Surrogate-model predictions for known or invented materials (not first-principles results)

BaIr<sub>2</sub>SnO<sub>6</sub> [Cmcm, No. 63]; ML-HSE06; estimated E<sub>gap</sub> 3.05 eV